Estimated by a model fitted to DFT

{"formula": "ScPtSb (100) on top of Bi₂OS₂ (001)", "xc": "surrogate r2SCAN+rVV10", "work of separation [J/m²]": 0.87}